Surrogate-model predictions.

Within an ML model of the study of adsorption in HSE06 (starting from r2SCAN's structures), a (111) slab of Ba3 Fe1 Mo2 O9 (No. 99) is found to have a H adsorption energy (HSE06) of -0.61 eV.
A (100) slab of Ga1 In5 Ir1 Pt5 (No. 44) was studied in ML-r2SCAN, where its energy of adsorption of CO (r²SCAN meta-GGA) equals -1.69 eV.